Task: estimate the ML-r2SCAN+rVV10 result for melt-quenched amorphous 37In2O3–43.8CaO–19.2TiO2 (mol%) (remark: a learned potential made the glass).
Answer: density 5.28 g/cm³

Task: estimate the ML-r2SCAN+rVV10 with HSE06 band edges result for the aluminum phosphide (110)/hexagonal molybdenum ditelluride (0001) heterojunction.
Answer: valence offset (film less substrate) -1.02 eV

Task: estimate the ML-HSE06 hybrid DFT result for F on O's site in BaMg3(CO3)4 in R32 (remark: further charges may be stable).
Answer: transition level above valence band (0/-1) 4.03 eV

Q: What does ML-r2SCAN+rVV10 give for CuAlGeSe4 in I-4?
A: The mean lattice thermal conductivity with one isotope of each element at 300 K by the Boltzmann equation in r2SCAN is 6.9 W/(m K).

Task: estimate the ML-HSE06 hybrid DFT result for Ca3Co8Pd21 in I41md.
Answer: predicted band gap 0.00 eV

Task: estimate the ML-r2SCAN meta-GGA result for a dilute Mn impurity in Hf in P63/mmc.
Answer: heat of solution from its element 0.42 eV

Task: estimate the ML-r2SCAN meta-GGA result for the (1-20) facet of NiIr8 in P-1.
Answer: surface energy 2.44 J/m²

Q: What does ML-r2SCAN meta-GGA give for SrZrGe2O7 in C2?
A: The hole mass is 3.19 m_e.

Q: What does ML-HSE06 hybrid DFT give for the (0001) facet of Eu(ClO4)3 in P63/m (from the bulk band edges)?
A: The ionization energy is 10.22 eV.

Q: What does ML-r2SCAN meta-GGA give for TiZr3O8 in P-1 (temp. 300 K)?
A: The isotopically pure lattice thermal conductivity is 5.0 W/(m K).

Task: estimate the ML-r2SCAN meta-GGA result for RbLiTe in P4/nmm.
Answer: electronic permittivity by r2SCAN 4.11

Task: estimate the ML-r2SCAN meta-GGA result for the (111) facet of Fe3Sb in Fm-3m.
Answer: surface energy 1.25 J/m²

Q: What does ML-HSE06 hybrid DFT give for K3Rb2Ca5Tl5S15 in Pm?
A: The predicted band gap is 1.79 eV.

Task: estimate the ML-r2SCAN meta-GGA result for DyLi14Bi in P1.
Answer: plasma frequency 3.04 eV

Q: What does ML-HSE06 hybrid DFT give for Co substituting for vanadium in maricite-type AgMgVO4 (remark: further charges may be stable)?
A: The transition level above valence band (+1/0) is 0.34 eV.

Task: estimate the ML-r2SCAN meta-GGA result for In8PbSb in P4/m.
Answer: plasma frequency 7.31 eV

Q: What does ML-HSE06 hybrid DFT give for the Si vacancy in Na2Ca6Si4O15 in P2/c (remark: further charges may be stable)?
A: The transition level above valence band (+1/0) is 1.70 eV.

Task: estimate the ML-r2SCAN meta-GGA result for MgBi2O4 in C2/m.
Answer: electronic permittivity 5.03

Q: What does ML-r2SCAN with hybrid band edges give for amorphous Hf0.6Ta0.4O2.2 on GaN (remark: a learned potential made the glass; this method failed a lab check)?
A: The electron barrier is 1.59 eV.

Task: estimate the ML-r2SCAN and HSE06 result for KY(SO4)2 in R-3.
Answer: static dielectric constant 7.1

Q: What does ML-r2SCAN meta-GGA give for K2FeSnF8 in P-1?
A: The predicted band gap is 0.91 eV.

Q: What does ML-r2SCAN meta-GGA give for the (010) facet of KNa2PO4 in Pna21 (from the bulk band edges)?
A: The ionization energy is 4.60 eV.

Q: What does ML-r2SCAN+U give for Na4LiCo3O8 in C2/m (temp. 300 K)?
A: The isotopically pure lattice thermal conductivity is 13.2 W/(m K).

Task: estimate the ML-r2SCAN meta-GGA result for Ni3RuSi4 in Pm.
Answer: plasma frequency 3.70 eV